{"compound": "PbMgGeS4", "space_group": "I-4", "system": "(101) surface", "method": "ML-DFT-r2SCAN", "surface energy σ [J/m^2]": 0.32}